Surrogate-model predictions

Compound; Symmetry; Case; Functional; Migration barrier [eV]
rutile SnO2; -; Te_i migration, 6+ charge state; ML-estimated r2SCAN; 1.94
SnO; P4/nmm; I migration by the interstitial mechanism, tetragonal, charge +3; surrogate r2SCAN; 0.98
ordered ferroelectric Hf0.5Zr0.5O2; -; Si_i migration, 2- charge state; ML-r2SCAN; 1.08
ZnSe; -; Co_i migration, 3+ charge state; ML-estimated HSE06; 0.9